Surrogate-model predictions

{"formula": "orthorhombic CoGe2(110)/tetragonal NbRu(110) interface", "xc": "ML-r²SCAN+rVV10", "ideal work of separation [J/m^2]": 4.07}
{"formula": "tetragonal CuAl2(101)/cubic YMg(100) interface", "xc": "ML-r²SCAN+rVV10", "ideal work of separation [J/m^2]": 2.64}
{"formula": "hexagonal TaB2(10-11)/trigonal SnS2(0001) interface", "xc": "ML-r²SCAN+rVV10", "remark": "this method failed a lab check: work of separation", "ideal work of separation [J/m^2]": 0.75}
{"formula": "hexagonal HfB2(10-11)/hexagonal YCu5(11-21) interface", "xc": "ML-r²SCAN+rVV10", "ideal work of separation [J/m^2]": 3.39}
{"formula": "orthorhombic Zr2Se(010)/trigonal Sb2Te(0001) interface", "xc": "ML-r²SCAN+rVV10", "ideal work of separation [J/m^2]": 1.83}
{"formula": "rhombohedral NiS(11-20)/hexagonal MoTe2(0001) interface", "xc": "ML-r²SCAN+rVV10", "remark": "this method failed a lab check: work of separation", "ideal work of separation [J/m^2]": 0.42}
{"formula": "cubic NdHg(110)/trigonal Rb2PtC2(10-10) interface", "xc": "ML-r²SCAN+rVV10", "remark": "this method failed a lab check: work of separation", "ideal work of separation [J/m^2]": 0.46}
{"formula": "P63mc PbI2(0001) [4H polytype] on R-3 NiTiO3(0001)", "xc": "ML-r²SCAN+rVV10", "ideal work of separation [J/m^2]": 0.4}
{"formula": "Pt(001) on a Ta-terminated Ta2N(0001) (ε-Fe2N type) substrate", "xc": "ML-r²SCAN+rVV10", "remark": "this method has passed no lab check, and failed one on pairs that react", "ideal work of separation [J/m^2]": 7.04}
{"formula": "trigonal BaZnO2(01-12)/monoclinic Ga2O3(100) interface", "xc": "ML-r²SCAN+rVV10", "ideal work of separation [J/m^2]": 1.38}
{"formula": "Pm-3m BaSnO3(100) on R-3m CuAlO2(01-12)", "xc": "ML-r²SCAN+rVV10", "ideal work of separation [J/m^2]": 1.95}
{"formula": "cubic Pd(110)/tetragonal TaAs(101) interface", "xc": "ML-r²SCAN+rVV10", "ideal work of separation [J/m^2]": 3.52}